Estimates from a network trained on simulations.

Compound; Symmetry; Case; Method; Remark; E_vac − E_VBM [eV]
RbGe2N3; I4/mmm, #139; (110)-oriented surface; ML-DFT-r2SCAN; -; 3.57
CdIn4Ga2As4Se4; I-4m2; (110) surface; ML-r2SCAN+rVV10; -; 5.45
octalithium silicate (Li8SiO6); P63cm, #185; (21-30)-oriented surface; ML-r2SCAN+rVV10; -; 4.38
Ti3WN6; Cmc21, #36; (130)-oriented surface; ML-DFT-r2SCAN; -; 5.67
Li2ZnSnO4; P2/m; (111) surface; ML-r2SCAN+rVV10; -; 5.79
scandium carbodiimide (Sc2(CN2)3); C2/m, #12; (100)-oriented surface; ML-DFT-r2SCAN; -; 6.09
Rb3Nd(PO4)2; P21/m, #11; (100)-oriented surface; ML-DFT-r2SCAN; 4f levels left out; 4.32
C2H8N4O6Zn; P-1; (110) surface; ML-DFT-r2SCAN; -; 6.67
La32PN31; P4mm, #99; (111)-oriented surface; ML-r2SCAN+rVV10; -; 2.74
Ag2CaSiTe2Se2; C2, #5; (100)-oriented surface; ML-r2SCAN+rVV10; -; 5.06
Bi4As2Te3; P-3m1, #164; (0001)-oriented surface; ML-r2SCAN+rVV10; -; 5.38
Cu2TiPoO6; P2/c, #13; (10-1)-oriented surface; ML-DFT-r2SCAN; -; 5.47
vanadium trifluoride oxide (VOF3); Pm, #6; (100)-oriented surface; ML-r2SCAN+rVV10; -; 10.04
Ga2SSe2; Cc, #9; (010)-oriented surface; ML-DFT-r2SCAN; -; 5.95
Rb2Ge2O5; Pbca, #61; (010)-oriented surface; ML-DFT-r2SCAN; -; 4.55
RbMgScS3; Cmcm; (010) surface; ML-r2SCAN+rVV10; -; 3.46
Ba3InAs3; Cmce; (116) surface; ML-r2SCAN+rVV10; -; 3.04
Nb11Tc7O52; P3, #143; (02-21)-oriented surface; ML-DFT-r2SCAN; -; 8.03
Li2Ba2HfSe5; C2/m, #12; (10-1)-oriented surface; ML-DFT-r2SCAN; -; 4.96
pyrochlore-type indium pyrosilicate; -; (100)-oriented surface; ML-DFT-r2SCAN; -; 6.59
InGa3Te4; P3m1, #156; (0001)-oriented surface; ML-r2SCAN+rVV10; -; 5.05
Cs2LiFeF6; Fm-3m; (110) surface; ML-r2SCAN+U; -; 6.97
NaTaS6; Cc, #9; (11-1)-oriented surface; ML-r2SCAN+rVV10; -; 5.21
LuZrTaN4; P21, #4; (101)-oriented surface; ML-DFT-r2SCAN; -; 4.49